{"formula": "Li5Co2Ni2AuN3", "sg": "P4/mmm", "xc": "ML-r2SCAN", "optical reflectivity R at 650 nm [%]": 49.4}